Estimated by a model fitted to DFT

formula	functional	remark	work of separation [J/m²]
orthorhombic hafnium monosilicide (210) covered by cubic LuRh2 (100)	ML-r²SCAN+rVV10	-	3.5
tetragonal CdZnTe2 (001) [zincblende (100)] covered by cubic ruthenium aluminide (100)	ML-r²SCAN+rVV10	this method failed a lab check: work of separation	2.8